Neural-network predictions for possibly hypothetical materials (not calculations)

compound, space group, method, result
Ca5I4O15, P-3m1, ML-r²SCAN shifted to the HSE06 gap, Abbe number 27.6
Ba2Cd2AsP2, C2/m, ML-r2SCAN, longitudinal sound speed 3.96 km/s